Neural-network predictions for real and hypothetical materials (not simulated directly).

We ran ML-DFT-r2SCAN on a neutral Sn vacancy in Y6Fe6Sn4MoW (F-43m) (Sn-rich) and found that its formation enthalpy is 3.55 eV.

When a neutral Sr-site vacancy in SrAl₂O₄ (Pnma) (Sr-rich) is calculated with ML-DFT-r2SCAN, the formation enthalpy is 7.94 eV.

We ran ML-r2SCAN+rVV10 on a neutral Sb-site vacancy in Cu₃CdSbS₅ (Pm) (Sb-rich) and found that its formation enthalpy is 1.89 eV.

We ran ML-DFT-r2SCAN on a neutral O-site vacancy in Ba₂SrTcO₆ (P2₁/c) (O-rich) and found that its formation enthalpy is 3.18 eV.

We ran ML-r2SCAN+U on a neutral O-site vacancy in Mn₂WO₆ (P4₂/mnm) (O-rich) and found that its formation enthalpy is 3.22 eV.

When a neutral Ag-site vacancy in TaAg₃ (P6₃/mmc) (Ag-rich) is calculated with ML-DFT-r2SCAN, the formation enthalpy is 0.95 eV.

When a neutral O-site vacancy in Th₆In₂O (Fm3̄m) (O-rich) is calculated with ML-DFT-r2SCAN, the formation enthalpy is 5.92 eV.

We ran ML-DFT-r2SCAN on a neutral Mn-site vacancy in Th₂MnGeSe₄ (Pmn2₁) (Mn-rich) and found that its formation enthalpy is 0.66 eV.